A machine-learned model estimated all of the following values to approximate the stated functional; they are not calculations or measurements. Some random noise has been added.

What does ML-r2SCAN give for the segregation energy per dopant atom of N at an interstitial site at the plane of contact between V3Rh (relaxed from COD 1538188) and SiGe(001) (remark: an idealized interface)? -1.8 eV.
ML-HSE06 defect-defect binding energy for one C atom in place of a host Se atom and substitutional Zn on the W site side by side in monolayer WSe2 (remark: all defects neutral): 1.39 eV.
Estimated neutral-pair binding energy (positive when the pair is more stable than its separate neutral parts) for the first-neighbour pair formed by Bi at a site normally held by Zn and one Hf atom in an interstitial position in wurtzite ZnO (ML-HSE06): 0.72 eV.
The table lists the ML-r2SCAN film-substrate work of separation (including relaxation, with the impurity remaining on the surface where it is more stable) for the Ag(001)/SnO2(101) (rutile structure) junction incorporating 0.85 ML of C (remark: not checked against measurements) as 0.4 J/m².
For the binding energy (energy released when two neutral defects form a neutral pair) of the Ce monovacancy in fluorite CeO2 after capturing the Zr interstitial, ML-HSE06 yields 8.81 eV.
Based on ML-HSE06, the pairing energy (isolated neutral defects minus neutral pair, positive if bound) for substitutional S on the Ge site adjacent to the Au interstitial in Ge (Fd-3m) is estimated at 1.6 eV.
The ML-HSE06 number for the neutral-pair binding energy (positive when the pair is more stable than its separate neutral parts) of bulk hexagonal BN containing the N interstitial and Zr at an interstitial site as nearest neighbours is about 4.75 eV.
[ML-HSE06] The binding energy (neutral pair relative to its separate neutral parts, positive if bound) for one Au atom in an interstitial position immediately neighbouring Ti substituting for Ga in GaAs is 0.95 eV.
System: a single As atom replacing Si at the buried interface of Ni3Sb-covered Si(001) (remark: an idealized interface); functional: ML-r2SCAN; segregation energy: about -0.4 eV.
